Properties predicted by machine learning for possibly hypothetical materials

Ba2WO5 (Pnma); ML-DFT (r2SCAN); vibrational Helmholtz free energy at 200 K: 38.1 meV atom⁻¹
Mg4Ba6B10O25 (R3, #146); ML-DFT (r2SCAN); estimated E_g^dir: 5.33 eV
Sc2Ag3Co2 (C2/m); ML-DFT (r2SCAN); visible transmittance T_vis at a film thickness of 10 nm: 22.6 %
ReBa2NaO6 (Fm-3m, #225); ML-r²SCAN+rVV10; cohesive energy: 5.69 eV atom⁻¹
Fr2RbBr3 (P-3m1); ML-r²SCAN+rVV10 shifted to the HSE06 gap; threshold energy for direct absorption of 1 per micrometer: 5.24 eV
Hf3BPt2 (P4/mmm); ML-DFT (r2SCAN); V/N: 16.6 A^3/atom
Au4RhCu3Ba16 (C2/c, #15); ML-DFT (r2SCAN); volume-specific absorption cross-section σ_abs/V of a small sphere in H₂O (400–700 nm): 47.1 μm²/μm³
Co3YBaAs2O11 (P-1, #2); ML-r²SCAN+U; Poisson's ratio ν: 0.307
Y2Pt4Al3Sn (P-4m2); ML-DFT (r2SCAN); 450 nm reflectance: 43.6 %
Al2UY3Cl3O9 (P222_1, #17); ML-DFT (r2SCAN); electron effective mass for density of states calculations: 15.8 m₀
Gd6WO12 (R-3); ML-DFT (r2SCAN); polaron binding energy for electrons: 335 meV
Bi2Au2P2Se6 (C2/m), (110) surface; ML-r²SCAN+rVV10; average surface stress (f_xx + f_yy)/2 (positive in tension): 0.19 N/m
LiNi2P3O10 (P21/m); ML-r²SCAN+U; m_h* along c: 8.2 m₀
Cu2CrMn12YGe10 (P1, #1); ML-DFT (r2SCAN); elastic stiffness C13: 39 GPa
La5Ni2Ag (I4/mcm); ML-DFT (r2SCAN); density of states at the Fermi level: 0.93 per eV per atom
YSiNi6AsPt2 (P4/mmm); ML-DFT (r2SCAN); spin polarization ratio at the Fermi level: -12 %